Estimates, from a fitted model

For each compound: ML-estimated thermal conductivity κ [W/m·K]; ML-estimated atomic volume [Å³]
Er2Hf2O7: 1.8, 12.87
B2SiO5: 10, 10.45
AgS8Yb5: 1.6, 22.4
BiGdSe2O: 1.5, 23.3
Cs2LiTaS4: 0.8, 31.1
Cu0.02Si0.98: 30, 20.1
Se6BiAg9: 0.20, 22.3
Rb2W3Te2O14: 1.2, 15.38